Estimated by a model fitted to DFT

1. β-Si3N4, Y_{Si}–Ge_{Si} complex: surrogate HSE06 binding energy Eb (isolated defects minus complex) for neutral defects 0.07 eV
2. ferroelectric orthorhombic HfO2, H_{i}–Ti_{Hf} complex: surrogate HSE06 (remark: shallow levels aren't counted) charge-state transition level (2-/3-) referenced to the VBM 5.26 eV
3. AlN, Ga_{Al}–Fe_{Al} complex: estimated HSE06 binding energy Eb (isolated defects minus complex) for (Fe_{Al}-Ga_{Al})⁻ from Fe_{Al}⁻ + Ga_{Al}⁰ -0.01 eV
4. zinc-blende GaAs (space group F-43m), In on Ga's site next to W on Ga's site: surrogate HSE06 (remark: shallow levels aren't counted) charge-state transition level (+/0) referenced to the VBM 1.01 eV
5. α-quartz SiO2, iodine interstitial migration, singly positive: ML-predicted HSE06 migration barrier 0.49 eV
6. GaN, Na_{i}–Be_{Ga} complex: ML-estimated HSE06 binding energy Eb (isolated defects minus complex) for (Be_{Ga}-Na_{i})⁰ from Be_{Ga}⁻ + Na_{i}⁺ 0.85 eV
7. tetragonal SnO, Cr_{i}–Ga_{Sn} complex: ML-predicted HSE06 binding energy Eb (isolated defects minus complex) for (Ga_{Sn}-Cr_{i})⁺ from Ga_{Sn}⁻ + Cr_{i}²⁺ 1.01 eV
8. zinc-blende GaSb (space group F-43m), S on Sb's site next to interstitial F: surrogate HSE06 binding energy Eb (isolated defects minus complex) for Fermi level at the valence band maximum 0.43 eV